Calculated results with some random noise added

The (B(C) + F(i)) complex in 4H-SiC (P6_3mc, hexagonal) was studied in approximate hybrid DFT (HSE06) (remark: B_C–F_i(+4) may not be converged), where its binding energy (positive if they attract) (B_C(+1) + F_i(+1) + 2 h⁺ → B_C–F_i(+4)) equals 2.52 eV. The (Ti(Hf) + Zr(Hf)) complex in polar orthorhombic HfO2 (Pca2_1, orthorhombic) was studied in approximate hybrid DFT (HSE06), where its binding energy (positive if they attract) (Ti_Hf(+1) + Zr_Hf(0) → Ti_Hf–Zr_Hf(+1)) equals 0.14 eV. Within approximate hybrid DFT (HSE06), the (Be(B) + H(i)) complex in h-BN is found to have a binding energy (positive if they attract) (Be_B(-1) + H_i(+1) → Be_B–H_i(0)) of 1.66 eV. Within approximate hybrid DFT (HSE06), the (La(Zr) + F(i)) complex in baddeleyite (ZrO2) (remark: F_i can rearrange into a lower defect) is found to have a binding energy (positive if they attract) (Fermi level at mid-gap) of 0.6 eV. The (v(Ga) + F(i)) complex in wurtzite GaN was studied in approximate hybrid DFT (HSE06) (remark: v_Ga–F_i can rearrange into a lower defect; F_i can rearrange into a lower defect), where its binding energy (positive if they attract) (v_Ga(-1) + F_i(-1) → v_Ga–F_i(-2)) equals 1.26 eV. The (S(Si) + O(i)) complex in c-Si was studied in approximate hybrid DFT (HSE06), where its binding energy (positive if they attract) (Fermi level at mid-gap) equals 0.36 eV. Within approximate hybrid DFT (HSE06), F on O's site next to In on Ga's site in beta-Ga2O3 (C2/m) is found to have a binding energy (positive if they attract) (between neutral defects) of 0.29 eV. The (C(Al) + Ca(Al)) complex in alpha-Al2O3 (R-3c, rhombohedral) was studied in approximate hybrid DFT (HSE06), where its binding energy (positive if they attract) (C_Al(+2) + Ca_Al(+1) → C_Al–Ca_Al(+3)) equals 0.72 eV. Cu on Ga's site next to N on As's site in zinc-blende GaAs (F-43m) was studied in approximate hybrid DFT (HSE06), where its binding energy (positive if they attract) (Fermi level at mid-gap) equals 0.23 eV. The (Ta(Hf) + Y(Zr)) complex in HfZrO4 (Pc, monoclinic) (alloy with ordered site occupancy) was studied in approximate hybrid DFT (HSE06) (remark: some electrons of Ta_Hf–Y_Zr(-4) may be the host's own; some electrons of Ta_Hf(-3) may be the host's own), where its binding energy (positive if they attract) (Ta_Hf(-3) + Y_Zr(-1) → Ta_Hf–Y_Zr(-4)) equals -0.56 eV. The (N(O) + Zn(Ga)) complex in InGaZnO4 (P2/m, monoclinic) (alloy with ordered site occupancy) was studied in approximate hybrid DFT (HSE06) (remark: N_O–Zn_Ga(+3) may not be converged; N_O(+4) may not be converged), where its binding energy (positive if they attract) (N_O(+4) + Zn_Ga(-1) → N_O–Zn_Ga(+3)) equals 1.64 eV.